Machine-learning estimates, not calculations

ML-predicted r²SCAN+rVV10 gives the AlGaAs2(100) [zincblende (110)]/LaTaO4(100) interface a work of separation of 1.2 J/m².
ML-predicted r²SCAN+rVV10 gives the CuSe2(010)/hexagonal Co(0001) interface a work of separation of 2.3 J/m².
ML-predicted r²SCAN+rVV10 gives Mo-terminated SrMoO3(001) covered by TiAl(101) (remark: this method has passed no lab check, and failed one on pairs that react) a work of separation of 3.1 J/m².
ML-predicted r²SCAN+rVV10 predicts that Cmcm ZrSi(010) on Cc Cu2SiSe3(010) (remark: this method failed a lab check: work of separation) has a work of separation of 1.1 J/m².
ML-predicted r²SCAN+rVV10 gives the NaRhO2(0001)/Ta2O5(110) interface a work of separation of 1.7 J/m².